Crystal & Space group & Theory & Result \\
\hline
K$_3$LiCePu$_3$S$_8$ & #215 & ML-r2SCAN meta-GGA & mean linear thermal expansion at 300 K 17 ppm/K \\
Ga$_7$C & #14 & ML-r2SCAN meta-GGA & mean linear thermal expansion at 300 K 15 ppm/K \\
SrGaSiNi$_{15}$Ge$_4$ & #123 & ML-r2SCAN, quasi-harmonic to first order & mean linear thermal expansion at 300 K by r2SCAN 12 10⁻⁶/K \\
PbAuAsO$_4$ & #13 & ML-r2SCAN meta-GGA & mean linear thermal expansion at 300 K 11 ppm/K \\